Provenance: each value below was estimated by a machine-learned model emulating the named method, and none was calculated or measured. Some random noise has been added.

The ML-r²SCAN data give the segregation energy for one sulfur atom in an interstitial position sitting between the Zr₅Pb₃ film and the Si(100) surface (remark: an idealized interface) as -3.55 eV.
Note on NbN(001) (rock salt type) covered first with 1.2e15 phosphorus atoms per square centimetre and then with Au(111) (remark: this method has passed no lab check, and failed one on pairs that react): relaxed separation energy per unit area with ML-r²SCAN+rVV10 is about 1.30 J m⁻².
The binding energy (positive if they attract) (between neutral defects) that ML-HSE06 assigns to Be substituting for Ge neighboring Sn substituting for Ge (Be_Ge–Sn_Ge) in zinc-blende Si₀.₅Ge₀.₅ (F4̄3m, cubic, an ordered alloy) is 0.05 eV.
At the ML-HSE06 level, the binding energy (positive if they attract) (between neutral defects) for the F–Ru complex (F_Si–Ru_i) in elemental silicon-I is 3.03 eV.
What does ML-HSE06 give for the pair binding energy (energy released on pairing) for neutral defects of Al on Sr's site next to interstitial B in tetragonal SrTiO3 (I4/mcm)? 1.2 eV.
Note that the ML-HSE06 binding energy (positive if they attract) (between neutral defects) for Sb on Ge's site next to interstitial Pd in diamond-cubic Ge (Fd-3m) is 0.4 eV.
Modelling the Se2V complex in Ge with the manganese interstitial attached (remark: all defects neutral) with ML-HSE06, one finds that the interstitial trapping energy is 2.7 eV.
We consider the zinc–nitrogen complex (Znᵢ–N_O) in cubic Sc₂O₃ (#206), for which the ML-HSE06 E_b (energy cost of separating the pair) for neutral pair from neutral constituents is 3.96 eV.
The ML-HSE06 prediction for the binding energy (positive if they attract) (between neutral defects) of the Ta(i)–La(Zn) pair in ZnTe (F-43m) is 1.4 eV.
Note that the ML-HSE06 pairing energy (isolated defects minus complex) for neutral pair from neutral constituents for Cl on O's site next to interstitial Co in alpha-SnO (P4/nmm) is 0.2 eV.
